CaRh2Al (space group P63/mmc)
functional: ML-r²SCAN
maximum plasma frequency: 4.01 eV

Ge$_2$NiSc$_3$ (space group Pnma, #62)
functional: ML-r²SCAN
maximum plasma frequency: 2.11 eV

Co$_5$Mg$_6$Pt (space group Immm, #71)
functional: ML-r²SCAN
maximum plasma frequency: 4.18 eV

Bi$_2$C (space group C2/m, #12)
functional: ML-r²SCAN+rVV10
maximum plasma frequency: 6.75 eV

Y3Rh2IrZn3 (space group P-62m)
functional: ML-r²SCAN
maximum plasma frequency: 3.98 eV

Ag$_2$Au$_8$NbV (space group R3m, #160)
functional: ML-r²SCAN
maximum plasma frequency: 3.69 eV

Ge$_2$Si$_2$Y$_3$ (space group Immm, #71)
functional: ML-r²SCAN
maximum plasma frequency: 4.16 eV

Al$_4$PdSe$_3$ (space group P2/c, #13)
functional: ML-r²SCAN+rVV10
maximum plasma frequency: 2.71 eV

AgNdSi (space group P6$_3$/mmc, #194)
functional: ML-r²SCAN
maximum plasma frequency: 2.63 eV

Sc2NiBi2 (space group P63mc)
functional: ML-r²SCAN
maximum plasma frequency: 1.33 eV

Rh$_8$Sn$_2$Zn$_9$Zr$_4$ (space group P4$_2$/nmc, #137)
functional: ML-r²SCAN
maximum plasma frequency: 3.13 eV

Si$_3$Yb$_3$Zr$_2$ (space group P6$_3$/mcm, #193)
functional: ML-r²SCAN
maximum plasma frequency: 1.70 eV

Cu$_2$Lu$_{15}$Sc$_2$ (space group R-3m, #166)
functional: ML-r²SCAN
maximum plasma frequency: 1.83 eV

Ni$_2$Pd$_8$Zn (space group C2/m, #12)
functional: ML-r²SCAN
maximum plasma frequency: 4.48 eV

Co$_2$SnZn (space group P4/mmm, #123)
functional: ML-r²SCAN
maximum plasma frequency: 3.56 eV

CaPdPtSr (space group Amm2, #38)
functional: ML-r²SCAN
maximum plasma frequency: 1.76 eV

Be6V6CoSi3Ir2 (space group I-4)
functional: ML-r²SCAN
maximum plasma frequency: 2.19 eV

Ag$_2$Sn$_2$Y (space group C2/m, #12)
functional: ML-r²SCAN
maximum plasma frequency: 4.39 eV

Ca4Co2Au (space group Cmcm)
functional: ML-r²SCAN
maximum plasma frequency: 2.37 eV

Ca$_2$InNi$_4$Sb$_3$ (space group P-4m2, #115)
functional: ML-r²SCAN
maximum plasma frequency: 4.73 eV

P$_2$PtS$_3$Y$_6$ (space group C2/m, #12)
functional: ML-r²SCAN+rVV10
maximum plasma frequency: 2.97 eV

Ir$_3$La$_2$P$_4$Rh (space group P-4m2, #115)
functional: ML-r²SCAN
maximum plasma frequency: 3.75 eV

CuY$_2$Zn$_5$ (space group Cmcm, #63)
functional: ML-r²SCAN
maximum plasma frequency: 4.60 eV

Ca$_2$Cu$_4$Ge$_3$Zr (space group P-4m2, #115)
functional: ML-r²SCAN
maximum plasma frequency: 3.49 eV